# Properties predicted by machine learning for real and hypothetical materials

Crystal & Symmetry & System & Method & Ionization energy [eV] \\
\hline
ZnMgTe₂(103) surface & No. 62 & - & ML-r²SCAN & 5.6 \\
MgSnO₃ (magnesium metastannate) & No. 148 & (0001)-oriented surface & ML-r2SCAN+rVV10 & 6.3 \\